Machine-learning estimates, not calculations

Fm-3m Li3Sb(111) on P-3m1 MgAl2C2(0001)
functional: ML-r²SCAN+rVV10
work of separation W_sep: 0.91 J/m²